A fitted model's guesses for possibly hypothetical materials (not first-principles results)

At the ML-HSE06+SOC level, Si1−xGex (x = 0.75)/Sn, strained to Ge (001) (remark: this method failed a lab check) shows a valence-band edge of Si0.25Ge0.75 above that of Sn of -0.24 eV.